Formula, Symmetry, Functional, Remark, Result
amorphous Si₀.₉₆Nb₀.₀₄O₀.₃₃₅N₁.₁₂₃, -, ML-r2SCAN with HSE06's shift, a learned potential made the glass; this method failed a lab check, estimated optical gap E_opt from Tauc extrapolation 3.67 eV
CdC, I4/mmm, ML-r²SCAN, -, formation enthalpy 0.21 eV atom⁻¹